Machine-learning estimates for materials that may not exist

ML-r2SCAN run on GaAl6 in Cmcm finished: predicted band gap = 0.00 eV
an ML model of a dielectric-dependent hybrid + SOC run on YLuO₃/KNbₓSb₁₋ₓO₃ (x = 0.5) heterostructure, (001) orientation, at the in-plane lattice constant of Ba₀.₅Sr₀.₅TiO₃ (remark: this method failed a lab check) finished: hole barrier from the first layer into the second = 0.73 eV
ML-r²SCAN+rVV10 run on amorphous Al₃₁.₅Ba₇.₅Ca₅.₃O₄₆.₇N₈.₉ (remark: a learned potential made the glass) finished: Young's modulus = 102 GPa
ML-DD-RSH-CAM run on Ca₂ZnMoN₄ in Pmn2₁, Ca self-interstitial (remark: further charges may be stable) finished: transition level above valence band (0/-1) = 3.46 eV
ML-r²SCAN+rVV10 run on ML molybdenum ditelluride contacted by Cu₃Au(111) finished: unrelaxed work of separation = 0.89 J/m²
ML-r²SCAN+rVV10 run on TiSi-terminated pentatitanium trisilicide (101̄1) with a ruthenium(0001) overlayer (remark: this method failed a lab check) finished: work of separation = 4.56 J/m²
ML-r2SCAN run on Pr₂WB₂O₉ in P1̄ finished: hole mass = 5.9 m_e
ML-r²SCAN+rVV10 run on Cs₂Ba₂SbP in Cmm2 finished: hole mass = 1.40 m_e
ML-r²SCAN+rVV10 run on ML bismuth oxyiodide contacted by thallium(0001) finished: unrelaxed work of separation = 0.36 J/m²
ML-r²SCAN+rVV10 run on ML bismuth oxychloride contacted by cobalt(101̄0) finished: unrelaxed work of separation = 0.54 J/m²
ML-r²SCAN+rVV10 run on Cd₉Te₉P₂Se₃ in C2/c (remark: without LO-TO splitting) finished: highest zone-center phonon = 365 cm-1
ML-r2SCAN run on amorphous zirconium-iron-boron (45 at.% Zr, 38 at.% Fe and 17 at.% B) (remark: a learned potential made the glass; the modulus is about 15% above a fully relaxed glass's) finished: Young's modulus = 100 GPa